# A fitted model's guesses

ML-r2SCAN with HSE06 band edges run on ScNbO4 in P2/c, point defect V_Sc, defect formation energy minimized over growth conditions (remark: further charges may be stable) finished: formation energy with the Fermi level at midgap = 2.63 eV